Surrogate-model predictions

Within surrogate r2SCAN+rVV10, cubic VN(100) on tetragonal Ti4O5(100) is found to have a work of separation of 2.23 J m⁻².
Within surrogate r2SCAN+rVV10, Cu(001) on Ta3N5(011) (pseudobrookite structure) (remark: this method failed its lab check) is found to have a work of separation of 1.52 J m⁻².
tetragonal Hf2Si(211) on bcc Cr(111) was studied in surrogate r2SCAN+rVV10, where its work of separation equals 3.51 J m⁻².
Within surrogate r2SCAN+rVV10, P6/mmm NbB2(10-11) on Fm-3m Ni(111) is found to have a work of separation of 4.25 J m⁻².
Within surrogate r2SCAN+rVV10, WC-type MoP(10-10) on cubic CdSe(110) (remark: this method failed a lab check: work of separation) is found to have a work of separation of 0.73 J m⁻².
Within surrogate r2SCAN+rVV10, P42/mnm MoO2(001) on I-42m NiSi3P4(102) (remark: this method failed a lab check: work of separation) is found to have a work of separation of 1.32 J m⁻².
Pm-3m CoGa(110) on Pm-3m LaSn3(100) was studied in surrogate r2SCAN+rVV10, where its work of separation equals 2.05 J m⁻².
Cmcm Zr3AlN(001) on Cm B4C(010) was studied in surrogate r2SCAN+rVV10 (remark: this method failed a lab check: work of separation), where its work of separation equals 4.19 J m⁻².